{"formula": "amorphous Mg54Si31B15 oxynitride with 50% N", "xc": "ML-r²SCAN with HSE06's shift", "remark": "a learned potential made the glass; this method failed a lab check", "estimated optical gap E_opt from Tauc extrapolation [eV]": 4.45}
{"formula": "amorphous Al0.63Si0.37O1.164N0.348", "xc": "ML-r²SCAN with HSE06's shift", "remark": "a learned potential made the glass; this method failed a lab check", "estimated optical gap E_opt from Tauc extrapolation [eV]": 5.36}
{"formula": "amorphous (SiO2)0.68(ZrO2)0.32", "xc": "ML-r²SCAN with HSE06's shift", "remark": "a learned potential made the glass; this method failed a lab check", "estimated optical gap E_opt from Tauc extrapolation [eV]": 5.84}
{"formula": "amorphous La0.8Hf0.2O0.61N0.66", "xc": "ML-r²SCAN with HSE06's shift", "remark": "a learned potential made the glass; this method failed a lab check", "estimated optical gap E_opt from Tauc extrapolation [eV]": 2.78}
{"formula": "amorphous Ge6Sb26Te51S17", "xc": "ML-r²SCAN with HSE06's shift", "remark": "a learned potential made the glass; this method failed a lab check", "estimated optical gap E_opt from Tauc extrapolation [eV]": 0.76}
{"formula": "amorphous Cu56Y44 oxide", "xc": "ML-r²SCAN with HSE06's shift", "remark": "a learned potential made the glass; this method failed a lab check", "estimated optical gap E_opt from Tauc extrapolation [eV]": 3.71}
{"formula": "amorphous Sb16Ge6Se78", "xc": "ML-r²SCAN with HSE06's shift", "remark": "a learned potential made the glass; this method failed a lab check", "estimated optical gap E_opt from Tauc extrapolation [eV]": 1.36}
{"formula": "amorphous Sr0.94Ba0.06O0.597N0.268", "xc": "ML-r²SCAN with HSE06's shift", "remark": "a learned potential made the glass; this method failed a lab check", "estimated optical gap E_opt from Tauc extrapolation [eV]": 2.31}
{"formula": "amorphous Hf0.66Al0.2Si0.14O1.453N0.298", "xc": "ML-r²SCAN with HSE06's shift", "remark": "a learned potential made the glass; this method failed a lab check", "estimated optical gap E_opt from Tauc extrapolation [eV]": 4.36}
{"formula": "amorphous Ga29As71", "xc": "ML-r²SCAN with HSE06's shift", "remark": "a learned potential made the glass; this method failed a lab check", "estimated optical gap E_opt from Tauc extrapolation [eV]": 1.13}
{"formula": "amorphous Ge11Te50Se39", "xc": "ML-r²SCAN with HSE06's shift", "remark": "a learned potential made the glass; this method failed a lab check", "estimated optical gap E_opt from Tauc extrapolation [eV]": 0.82}
{"formula": "amorphous (La2O3)0.25(MgO)0.375(ZrO2)0.375", "xc": "ML-r²SCAN with HSE06's shift", "remark": "a learned potential made the glass; this method failed a lab check", "estimated optical gap E_opt from Tauc extrapolation [eV]": 5.26}
{"formula": "amorphous Ta27Lu24As15Se34", "xc": "ML-r²SCAN with HSE06's shift", "remark": "a learned potential made the glass; this method failed a lab check", "estimated optical gap E_opt from Tauc extrapolation [eV]": 2.35}
{"formula": "amorphous (Al2O3)0.78(In2O3)0.22", "xc": "ML-r²SCAN with HSE06's shift", "remark": "a learned potential made the glass; this method failed a lab check", "estimated optical gap E_opt from Tauc extrapolation [eV]": 3.96}
{"formula": "amorphous Mg0.97Ba0.03O0.51N0.326", "xc": "ML-r²SCAN with HSE06's shift", "remark": "a learned potential made the glass; this method failed a lab check", "estimated optical gap E_opt from Tauc extrapolation [eV]": 2.53}
{"formula": "amorphous (La2O3)0.754(TiO2)0.175(HfO2)0.07", "xc": "ML-r²SCAN with HSE06's shift", "remark": "a learned potential made the glass; this method failed a lab check", "estimated optical gap E_opt from Tauc extrapolation [eV]": 4.72}
{"formula": "amorphous Ge20Te42Se38", "xc": "ML-r²SCAN with HSE06's shift", "remark": "a learned potential made the glass; this method failed a lab check", "estimated optical gap E_opt from Tauc extrapolation [eV]": 0.96}
{"formula": "amorphous B68Ba32 oxide", "xc": "ML-r²SCAN with HSE06's shift", "remark": "a learned potential made the glass; this method failed a lab check", "estimated optical gap E_opt from Tauc extrapolation [eV]": 6.32}
{"formula": "amorphous In19Si13Se68", "xc": "ML-r²SCAN with HSE06's shift", "remark": "a learned potential made the glass; this method failed a lab check", "estimated optical gap E_opt from Tauc extrapolation [eV]": 1.68}
{"formula": "amorphous (SiO2)0.817(Ta2O5)0.183", "xc": "ML-r²SCAN with HSE06's shift", "remark": "a learned potential made the glass; this method failed a lab check", "estimated optical gap E_opt from Tauc extrapolation [eV]": 5.34}
{"formula": "amorphous K52Sb15Te33", "xc": "ML-r²SCAN with HSE06's shift", "remark": "a learned potential made the glass; this method failed a lab check", "estimated optical gap E_opt from Tauc extrapolation [eV]": 1.61}
{"formula": "amorphous Fe95Ti5 oxide", "xc": "ML-r²SCAN with HSE06's shift", "remark": "a learned potential made the glass; this method failed a lab check", "estimated optical gap E_opt from Tauc extrapolation [eV]": 3.81}
{"formula": "amorphous Ga33As32Sc30S5", "xc": "ML-r²SCAN with HSE06's shift", "remark": "a learned potential made the glass; this method failed a lab check", "estimated optical gap E_opt from Tauc extrapolation [eV]": 1.93}
{"formula": "amorphous Si0.65La0.35O1.217N0.406", "xc": "ML-r²SCAN with HSE06's shift", "remark": "a learned potential made the glass; this method failed a lab check", "estimated optical gap E_opt from Tauc extrapolation [eV]": 4.89}